## iridium(100)/single-layer α-In2Se3 (tetrahedral indium down)
ML-r2SCAN+rVV10 with HSE06 band edges results
remark: this method failed a lab check
n-type barrier height: 0.12 eV

## Ga4MoO9 (C2, #5)
ML-r2SCAN results
formation enthalpy: -2.01 eV atom⁻¹

## nickel monoaluminide (110)–rutile-structured tin dioxide (101) interface
ML-r2SCAN+rVV10 with HSE06 band edges results
n-type barrier height: -0.22 eV

## monolayer GaTe on Ti2CCl2
ML-r2SCAN+rVV10 with HSE06 band edges results
remark: this method failed a lab check
n-type barrier height: 1.13 eV

## Zr4TlC3 (R-3m)
ML-LDA results
estimated bandgap energy: 0.00 eV

## Cs2CdO2 (C2/m, #12), Y_Cd center
an ML model of the study of a defect (r2SCAN, against HSE06's band edges) results
remark: further charges may be stable
defect formation enthalpy at mid-gap EF under the growth conditions most favourable to the defect: 0.97 eV

## Sr0.5Pb0.5SnO3/LaSc0.25Y0.75O3 on PbZr0.75Sn0.25O3(001)
an ML model of a dielectric-dependent hybrid + SOC results
remark: this method failed a lab check
band offset CBM(LaSc0.25Y0.75O3) − CBM(Sr0.5Pb0.5SnO3): 3.09 eV

## hafnium(0001)–scheelite-structured calcium molybdate (001) interface
ML-r2SCAN+rVV10 results
remark: this method failed a lab check
interfacial cleavage energy: 2.88 J m⁻²

## ZnSbS3 (R-3), interstitial Sb, in the growth that favours it most
ML-r2SCAN+rVV10 with HSE06 band edges results
remark: further charges may be stable
defect formation energy at mid-gap: 0.87 eV

## Hf8PtAg3 (P4/mmm), (113) surface
ML-r2SCAN results
vacuum work function: 4.06 eV

## VIr3 contact to cadmium selenide (0001)
ML-r2SCAN with HSE06 band edges results
remark: this method failed a lab check
n-type barrier height: -0.31 eV

## PZO (PbZrO3) (R-3, #148), (0001) facet
ML-r2SCAN+rVV10 results
E_vac − E_VBM: 5.01 eV